AlGa3SiGePdSe6 [P-1] | ML-r²SCAN+rVV10 shifted to the HSE06 gap | static refractive index n(0): 2.97
C17Cl14O6U [P-1] | ML-r²SCAN + spin-orbit coupling | conduction-band spin splitting: 0.0 meV